Approximate values from a learned model for real and hypothetical materials.

- amorphous Ge3Se54Te43: ML-r2SCAN+rVV10 (remark: a learned potential made the glass) mass density ρm 5.02 g cm⁻³
- rhombohedral RbAcS2 (rubidium actinium sulfide) (space group No. 166): ML-r2SCAN+rVV10 estimated VBM–CBM gap 3.16 eV
- monoclinic BaLaAlO4 (barium lanthanum aluminum oxide) (space group No. 11): ML-DFT (r2SCAN) (remark: without LO-TO splitting) ω_max(Γ) 789 1/cm
- triclinic Ag23F8KTe8 (space group No. 1): ML-DFT (r2SCAN) formation energy per atom -0.63 eV per atom
- monoclinic AsF20Sb3 (space group No. 12): ML-r2SCAN+rVV10 shear modulus 7.9 GPa
- tetragonal Sc2IrNb3Sn4 intermetallic (space group No. 115): ML-DFT (r2SCAN) estimated VBM–CBM gap 0.00 eV
- triclinic ZnIn14TcO24 (zinc indium technetium oxide) (space group No. 2), (01-2) surface plane, from the bulk band edges: ML-hybrid DFT (HSE06) ionisation energy 6.78 eV
- Pt3Sn(111) bonded to Ta-terminated Ta2B(001): ML-r2SCAN+rVV10 (remark: this method failed a lab check) interface separation energy 4.91 J/m2
- tetragonal Y7V8TcO32 (yttrium vanadium technetium oxide) (space group No. 82): ML-DFT (r2SCAN) electronic part of the relative permittivity at the r²SCAN level 5.00
- La4YZrSi6 (space group Cmm2): ML-DFT (r2SCAN) estimated VBM–CBM gap 0.00 eV
- C2/m As2Te3(001)/Pm-3m KMnF3(111): ML-r2SCAN+rVV10 with HSE06 band edges Ev(As2Te3) - Ev(KMnF3) 1.42 eV
- orthorhombic AgGeLaTe3 (space group No. 63): ML-r2SCAN+rVV10 CBM effective mass 0.37 m_e